## monoclinic Ag3ZnCu (P21/m), (111) facet
ML-r2SCAN meta-GGA results
electron work function: 4.48 eV

## Re(0001)–ML PdSe2 interface
ML-r2SCAN+rVV10 results
unrelaxed separation energy per unit area: 4.02 J m-2